largely disordered CrHf/a-SiO₂ by ML-r2SCAN (remark: a learned potential made the glass; this method failed a lab check) -> effective work function (EWF) 3.55 eV
Fd-3m PrMg2(111) on F-43m SiGe(110), fit 2 by ML-r²SCAN+rVV10 (remark: this method failed a lab check) -> ideal work of separation 2.51 J m-2